Machine-learning estimates, not calculations

| Formula | Symmetry | Case | Functional | Remark | Result |
|---|---|---|---|---|---|
| m-HfO2 | - | Sn substituting for Hf and Mo occupying one Hf site side by side | surrogate HSE06 | shallow levels aren't counted | 0/-2 ionization level above the VBM 4.49 eV |
| cubic ZnS | - | nearest-neighbor pair of a Co_i interstitial and Mg in place of one Zn atom | ML-HSE06 | shallow levels aren't counted | 0/-1 level relative to the VBM 3.2 eV |
| crystalline InGaZnO4, with Ga and Zn ordered in rows | - | single Zr atom replacing Zn paired with the Si_Zn substitutional defect at nearest-neighbour distance | ML-predicted HSE06 | shallow levels aren't counted | transition level for +4/+2 relative to the VBM 2.84 eV |
| bixbyite Sc2O3 | - | In_Sc substitution next to an extra, interstitial Mn atom | surrogate HSE06 | shallow levels aren't counted | transition level above valence band (+3/+2) 1.84 eV |
| β-Si3N4 | - | Na_Si-Zr_Si complex | ML-HSE06 | shallow levels aren't counted | (0/-1) level measured from the valence band maximum 0.9 eV |
| hexagonal BN | - | Al on B's site next to Hf on B's site | surrogate HSE06 | shallow levels aren't counted | +1/0 level, VBM-referenced 3.69 eV |
| cuprite (Cu2O) | - | Cd on the Cu sublattice adjacent to substitutional Ga on the Cu site | ML-predicted HSE06 | shallow levels aren't counted | +1/0 thermodynamic level (from VBM) 1.56 eV |
| 2H-WS2 | - | nearest-neighbor pair of zirconium on the tungsten site and silicon at a sulfur site | estimated HSE06 | shallow levels aren't counted | ε(-1/-2) above the valence band maximum 0.87 eV |
| diamond cubic Si | Fd-3m | P substituting for Si paired with the W-on-Si substitution at nearest-neighbour distance | estimated HSE06 | shallow levels aren't counted | thermodynamic charge transition level (+1/0) from the valence band 0.99 eV |
| 4H-SiC | - | Fe replacing a C atom next to interstitial O | ML-estimated HSE06 | shallow levels aren't counted | +1/0 ionization level above the VBM 1.22 eV |
| diamond | - | Ga substituting for C as a nearest neighbour of the As-on-C substitution | ML-HSE06 | shallow levels aren't counted | transition level above valence band (+2/+1) 0.35 eV |
| monoclinic ZrO2 | - | one Ni atom in place of a host Zr atom next to Al occupying one Zr site | ML-predicted HSE06 | shallow levels aren't counted | transition level above valence band (0/-1) 1.29 eV |